Surrogate-model predictions

Task: estimate the ML-DFT-HSE06 result for the Li<sub>Hf</sub>–Sc<sub>Hf</sub> complex in m-hafnia.
Answer: binding energy (positive if they attract) (between neutral defects) 0.9 eV

Q: What does estimated DFT-HSE06 give for migration of the In<sub>C</sub>–v<sub>C</sub> pair in 4H-silicon carbide (-1 charge state)?
A: The migration barrier is 5.47 eV.

Q: What does surrogate DFT-HSE06 give for Re on Al's site next to Sn on Al's site in α-Al2O3 in R-3c?
A: The binding energy (positive if they attract) (between neutral defects) is 0.72 eV.